Values estimated by a neural network for known or invented materials

- NaBaTaSiO6 (space group Pna21): ML-r²SCAN bulk modulus 99 GPa
- magnesium diboride (space group I41/amd): ML-GGA-PBEsol bulk modulus 151 GPa
- Ba3In2WO9 (space group Immm): ML-r²SCAN bulk modulus 143 GPa
- MgZn4Te5 (space group P3m1): ML-r²SCAN bulk modulus 46.6 GPa